Surrogate-model predictions

compound, functional, work of separation [J/m²]
RbTbSe2(11-20) on CaS(100), ML-estimated r²SCAN+rVV10, 0.55
Cmcm ScSi(010) on Fd-3m HfMo2(110), ML-estimated r²SCAN+rVV10, 3.13